Values estimated by a neural network for materials that may not exist (not simulated directly).

## amorphous iron-molybdenum-cobalt-boron (51 at.% Fe, 18 at.% Mo, 18 at.% Co and 13 at.% B)
ML-r2SCAN results
remark: a learned potential made the glass
material density: 8.26 g/cm³

## amorphous zinc-arsenic-selenium (8 at.% Zn, 83 at.% As and 9 at.% Se)
ML-r²SCAN+rVV10 results
remark: a learned potential made the glass
material density: 4.85 g/cm³

## amorphous cobalt-lead-calcium (68 at.% Co, 22 at.% Pb and 10 at.% Ca)
ML-r2SCAN results
remark: a learned potential made the glass
material density: 8.52 g/cm³

## amorphous iron-bismuth-molybdenum (54 at.% Fe, 25 at.% Bi and 21 at.% Mo)
ML-r2SCAN results
remark: a learned potential made the glass
material density: 9.23 g/cm³

## amorphous Sn29.5Ca8.3O51.6N10.6
ML-r²SCAN+rVV10 results
remark: a learned potential made the glass
material density: 5.85 g/cm³

## amorphous Zr32.2La1.3O66.4
ML-r²SCAN+rVV10 results
remark: a learned potential made the glass
material density: 5.56 g/cm³

## amorphous bismuth-indium-antimony-selenium (48 at.% Bi, 8 at.% In, 11 at.% Sb and 33 at.% Se)
ML-r²SCAN+rVV10 results
remark: a learned potential made the glass
material density: 6.92 g/cm³

## amorphous tin-tellurium (47 at.% Sn and 53 at.% Te)
ML-r²SCAN+rVV10 results
remark: a learned potential made the glass
material density: 5.89 g/cm³

## amorphous Ga64In20Sn16 oxide
ML-r²SCAN+rVV10 results
remark: a learned potential made the glass
material density: 5.90 g/cm³

## amorphous Sn81Ge13Zn6 oxide
ML-r²SCAN+rVV10 results
remark: a learned potential made the glass
material density: 6.28 g/cm³

## amorphous Ti19K11.8Ta7.2O62
ML-r²SCAN+rVV10 results
remark: a learned potential made the glass
material density: 4.44 g/cm³

## amorphous iron-tungsten-boron (61 at.% Fe, 6 at.% W and 33 at.% B)
ML-r2SCAN results
remark: a learned potential made the glass
material density: 8.21 g/cm³